# Approximate values from a learned model for materials that may not exist (not simulated directly)

When the Zn(0001)/Li₃PO₄(010) interface is calculated with ML-r²SCAN+rVV10 with HSE06 band edges, the n-type Schottky barrier height is 4.28 eV.

We ran ML-r²SCAN+rVV10 with HSE06 band edges on the CoAl(110)/WO₃(1̄01) interface and found that its n-type Schottky barrier height is -0.07 eV.

We ran ML-r²SCAN+rVV10 with HSE06 band edges on the Al(111)/Sc₂Si₂O₇(110) interface and found that its n-type Schottky barrier height is 1.36 eV.

When CuZn(110) on Zr-ended SrZrO3(010) (orthorhombic perovskite structure) is calculated with ML-r²SCAN+rVV10 with HSE06 band edges, the n-type Schottky barrier height is 2.08 eV.

When Al(001) on Hf-ended SrHfO3(010) (orthorhombic perovskite structure) is calculated with ML-r²SCAN+rVV10 with HSE06 band edges, the n-type Schottky barrier height is 1.74 eV.

We ran ML-r²SCAN+rVV10 with HSE06 band edges on Co(0001) on TiO2-ended SrTiO3(001) (cubic perovskite structure) and found that its n-type Schottky barrier height is 0.35 eV.

We ran ML-r²SCAN+rVV10 with HSE06 band edges on the Pt₃Sn(111)/Sr-ended SrHfO₃(101) interface and found that its n-type Schottky barrier height is 2.94 eV.

When Cr(110) on SnO(001) (litharge structure) is calculated with ML-r²SCAN+rVV10 with HSE06 band edges, the n-type Schottky barrier height is -0.18 eV.

We ran ML-r²SCAN+rVV10 with HSE06 band edges on the NiAl(110)/YF₃(111) interface and found that its n-type Schottky barrier height is 3.73 eV.

When the Ru(0001)/TiO2-ended SrTiO₃(001) interface is calculated with ML-r²SCAN+rVV10 with HSE06 band edges, the n-type Schottky barrier height is 0.39 eV.

We ran ML-r²SCAN+rVV10 with HSE06 band edges on Os(0001) on ZnAl2O4(001) (spinel structure) and found that its n-type Schottky barrier height is 2.87 eV.

We ran ML-r²SCAN+rVV10 with HSE06 band edges on Cr(110) on MoO3(100) (molybdite structure) and found that its n-type Schottky barrier height is 0.33 eV.

When Nb(110) on MgGa2O4(001) (spinel structure) is calculated with ML-r²SCAN+rVV10 with HSE06 band edges, the n-type Schottky barrier height is 0.85 eV.

We ran ML-r²SCAN+rVV10 with HSE06 band edges on the Ag(001)/GaN(112̄0) interface and found that its n-type Schottky barrier height is 1.23 eV.

We ran ML-r²SCAN+rVV10 with HSE06 band edges on Ag(001) on Li2CO3(001) (zabuyelite structure) and found that its n-type Schottky barrier height is 3.55 eV.

When the TiN(001)/baddeleyite-type ZrO₂(001) interface is calculated with ML-r²SCAN+rVV10 with HSE06 band edges, the n-type Schottky barrier height is 0.87 eV.

We ran ML-r²SCAN+rVV10 with HSE06 band edges on W(110) on SrHfO3(001) (orthorhombic perovskite structure) and found that its n-type Schottky barrier height is 1.54 eV.

We ran ML-r²SCAN+rVV10 with HSE06 band edges on In(101) on YVO4(110) (zircon structure) and found that its n-type Schottky barrier height is 0.24 eV.

When the Ru(0001)/ZnGa₂O₄(001) interface is calculated with ML-r²SCAN+rVV10 with HSE06 band edges, the n-type Schottky barrier height is 1.16 eV.

We ran ML-r²SCAN+rVV10 with HSE06 band edges on the Sn(100)/CaTiO₃(001) interface and found that its n-type Schottky barrier height is 0.19 eV.

We ran ML-r²SCAN+rVV10 with HSE06 band edges on the Cu(111)/PbWO₄(001) interface and found that its n-type Schottky barrier height is 1.38 eV.

When the V(110)/diamond-type C(001) interface is calculated with ML-r²SCAN+rVV10 with HSE06 band edges, the n-type Schottky barrier height is 4.07 eV.

When Tl(0001) on LiGaO2(100) (β-NaFeO2 structure) is calculated with ML-r²SCAN+rVV10 with HSE06 band edges, the n-type Schottky barrier height is 1.78 eV.

We ran ML-r²SCAN+rVV10 with HSE06 band edges on the TiAl(101)/AlN(112̄0) interface and found that its n-type Schottky barrier height is 2.57 eV.

We ran ML-r²SCAN+rVV10 with HSE06 band edges on the Re(0001)/KBr(001) interface and found that its n-type Schottky barrier height is 2.25 eV.

When the Au(111)/La₂SiO₅(100) interface is calculated with ML-r²SCAN+rVV10 with HSE06 band edges, the n-type Schottky barrier height is 3.83 eV.

When the Cu₃Au(111)/tetragonal zirconia-type HfO₂(001) interface is calculated with ML-r²SCAN+rVV10 with HSE06 band edges, the n-type Schottky barrier height is 1.81 eV.

We ran ML-r²SCAN+rVV10 with HSE06 band edges on the Nb(110)/La₂SiO₅(100) interface and found that its n-type Schottky barrier height is 1.80 eV.

We ran ML-r²SCAN+rVV10 with HSE06 band edges on the CuPd(110)/YPO₄(100) interface and found that its n-type Schottky barrier height is 4.00 eV.

When Na(110) on ZrO2(111) (baddeleyite structure) is calculated with ML-r²SCAN+rVV10 with HSE06 band edges, the n-type Schottky barrier height is 0.44 eV.

When the Sn(100)/Al₂SiO₅(101) interface is calculated with ML-r²SCAN+rVV10 with HSE06 band edges, the n-type Schottky barrier height is 2.74 eV.

We ran ML-r²SCAN+rVV10 with HSE06 band edges on the Ag(111)/CaZrO₃(001) interface and found that its n-type Schottky barrier height is 2.10 eV.